# Machine-learning estimates for real and hypothetical materials (not simulated directly)

| Compound | Space group | System | Method | Tunnelling percent of conductivity |
|---|---|---|---|---|
| SrB2S4 | I422 | at 300 K | ML-r2SCAN+rVV10 | 3 |
| Sm2Ga3CoCuTe3 | Pnma | at 300 K | ML-r2SCAN+U | 12 |